However they are worded, all statements below give machine-learned estimates of the named method's results, not calculations or measurements. Some random noise has been added.

For the relaxed work of separation (impurity left on the energetically preferred surface) for Be(0001) in contact with Ti-terminated TiB2(0001) across an interface containing 4.7 B atoms per square nanometre (remark: not checked against measurements), the estimated r2SCAN value is 3.9 J/m2.
For the Pd(001)/SrMoO3(110) boundary decorated with Mn at 12.4 atoms per nm² (remark: this method has passed no lab check, and failed one on pairs that react), the estimated r2SCAN+rVV10 interfacial work of separation is 3.05 J/m2.
The table lists the estimated r2SCAN work of separation for the Ni(001)/LiTaO3(11-20) junction incorporating a sheet density of 4.9e14 N atoms per cm² (remark: not checked against measurements) as 1.0 J/m2.
Evaluating the relaxed adhesion energy (work per area to split the interface, minimized over which surface keeps the impurity) for the interface between Ta(110) and C54-type TiSi2(010) containing 12.8 atoms of Cr per square nanometre (remark: this method has passed no lab check, and failed one on pairs that react) with estimated r2SCAN+rVV10 gives 4.46 J/m2.
Checked the estimated r2SCAN+rVV10 film-substrate work of separation (including relaxation, with the impurity remaining on the surface where it is more stable) for the In(101)/Hf-terminated HfB2(0001) interface with an amount of C equivalent to 0.75 ML (remark: this method has passed no lab check, and failed one on pairs that react) and got about 2.25 J/m2.
For an overlayer of Sn(100) on VC(001) with 7.8 P atoms per square nanometre at the buried interface (remark: this method has passed no lab check, and failed one on pairs that react), we find the estimated r2SCAN+rVV10 relaxed work of separation to be about 0.5 J/m2.
The impurity-modified work of separation that estimated r2SCAN assigns to the Au(111)/SnO2(110) interface with 10.5 atoms/nm² of Si (remark: not checked against measurements) is 1.4 J/m2.
In the case of the Cu(001)/TiSi-terminated Ti5Si3(10-11) stack with 2.5 atoms/nm² of C between the layers (remark: not checked against measurements), the relaxed separation work from estimated r2SCAN is 2.4 J/m2.
Property: relaxed work of adhesion; system: an interface holding B at an areal density of 2.0 nm^-2 between Sb(0001) and W2C(111) (remark: not checked against measurements); estimated r2SCAN value: about 1.3 J/m2.
Note that the estimated r2SCAN separation energy per unit area (after relaxation, impurity kept on the side that minimizes the energy) for Ga(010) on WSi2(001) with C at a coverage of 1.10 ML between them (remark: not checked against measurements) is 0.60 J/m2.
For reference, the estimated r2SCAN+rVV10 relaxed adhesion energy (work per area to split the interface, minimized over which surface keeps the impurity) for the interface between Nb(110) and MgF2(101) containing Cl at 13.1 atoms per nm² (remark: this method failed a lab check: a work of adhesion's change between two substrates) is 0.4 J/m2.
The estimated r2SCAN+rVV10 prediction for the relaxed work of separation (impurity left on the energetically preferred surface) of MoO2(-101) covered first with N at 0.44 monolayer coverage and then with CuAu(101) (remark: this method has passed no lab check, and failed one on pairs that react) is about 0.9 J/m2.
